Estimated by a model fitted to DFT

Task: estimate the ML-HSE06 result for a single Cl atom replacing S paired with the Cl_i defect at nearest-neighbour distance in 2H-MoS2 in P63/mmc.
Answer: binding energy (positive if they attract) (Cl_S(+1) + Cl_i(0) → Cl_S–Cl_i(+1)) 0.45 eV

Q: What does ML-predicted HSE06 give for Y substituting for Ga with interstitial Ga as its nearest neighbour in α-GaN?
A: The defect-pair binding energy for Y_Ga(0) + Ga_i(+3) → Y_Ga–Ga_i(+3) is 1 eV.